formula & functional & remark & formation energy [eV/atom] \\
\hline
melt-quenched amorphous Ti-Nb-Ta-Al-O (cation ratio Ti:Nb:Ta:Al = 33:31:24:12) & ML-r2SCAN+rVV10 & a learned potential made the glass & -3.1 \\
amorphous Ni67Mg22Ti11 oxynitride with 20% N & ML-r2SCAN+rVV10 & a learned potential made the glass & -1.7 \\
melt-quenched amorphous Ba-Si-Ti-O (cation ratio Ba:Si:Ti = 60:26:14) & ML-r2SCAN+rVV10 & a learned potential made the glass & -3.2 \\
amorphous Y52Si30Al18 oxynitride with 31% N & ML-r2SCAN+rVV10 & a learned potential made the glass & -2.9 \\
melt-quenched amorphous Ti$_{34.4}$Si$_{2.6}$O$_{40.9}$N$_{22}$ & ML-r2SCAN+rVV10 & a learned potential made the glass & -2.6 \\
melt-quenched amorphous Si-Pb-B-O (cation ratio Si:Pb:B = 44:41:15) & ML-r2SCAN+rVV10 & a learned potential made the glass & -2.3 \\
melt-quenched amorphous Sn-Al-Si-Zr-O (cation ratio Sn:Al:Si:Zr = 69:22:5:4) & ML-r2SCAN+rVV10 & a learned potential made the glass & -2.1 \\
amorphous Al43La39Bi18 oxide & ML-r2SCAN+rVV10 & a learned potential made the glass & -3.1 \\
melt-quenched amorphous barium-nitrogen (91 at.% Ba and 9 at.% N, mass density 2.432 g cm⁻³) & ML-r2SCAN+rVV10 & a learned potential made the glass & -0.1 \\
melt-quenched amorphous gallium-indium-lutetium-selenium (35 at.% Ga, 18 at.% In, 11 at.% Lu and 36 at.% Se) & ML-r2SCAN+rVV10 & a learned potential made the glass & -0.6 \\
melt-quenched amorphous lanthanum-carbon-nitrogen-hydrogen (47 at.% La, 19 at.% C, 13 at.% N and 21 at.% H, mass density 2.167 g cm⁻³) & ML-r2SCAN+rVV10 & a learned potential made the glass & -0.7 \\
amorphous Sn46Zn38Ni11Ga5 oxide & ML-r2SCAN+rVV10 & a learned potential made the glass & -1.7 \\